Estimates from a network trained on simulations for possibly hypothetical materials (not first-principles results).

Ru₃ZnNd₄ [P4/mmm] / ML-r2SCAN meta-GGA / mean interband ε2 from 800 to 2500 nm: 41.3
Ga₃In₂Ti₁₀Ta₅N₁₀ [P6₃/mmc] / ML-r2SCAN meta-GGA / interband ε2 (1.25 eV): 34.1